Formula  Symmetry  Method  Electron density of states mass [m_e]
Be2 Bi3 Mg6 Sb3 Zn1  P-1  ML-r2SCAN+rVV10  0.57
C3H2O4  P21/c  ML-r2SCAN+rVV10  6.6
C16H22N2O4Se  P1  ML-r2SCAN+rVV10  7.3
Cl2 Cr6 Cs1 Fe1 O10  C2/m  ML-r2SCAN+U  5.5